Estimates, from a fitted model

# ML-estimated effective electron mass [m₀]; ML-estimated energy gap [eV]; ML-estimated average atomic volume [Å³]; ML-estimated compression modulus [gigapascals]
Al0.94Ga0.06As, 0.298 2.24 23 74
Sn0.4Pb0.6Se, 0.055 0.10 28 52
BiGaO5Zn2, 0.53 2.79 13.0 100
P2Se, 0.86 1.93 25 14.1
Ca3FeInO6, 5.7 2.35 12.6 141
trigonal As2LaNa3 (P-3m1), 0.50 1.07 25 38.3
InGaCdO4, 0.212 2.92 12.6 167
BaMgO7V2, 10.0 2.97 13.9 58
NaCd7Si3As9, 0.110 1.08 24 55
cubic AgGa5S8 (Fd-3m), 0.262 2.54 21 61
KCdSb, 0.093 0.33 32 25.2
Ag4STe2Zn, 0.151 0.86 23 47.8
Nd4Ta2Sn2B4O21, 1.38 4.11 12.2 138
orthorhombic Cs5Si0.95Ge0.05Sb3 (Pnma), 0.58 1.13 44 13.6
AlS3Tb, 0.92 2.92 20 81
Zn0.81Cd0.19Se, 0.133 2.38 24 61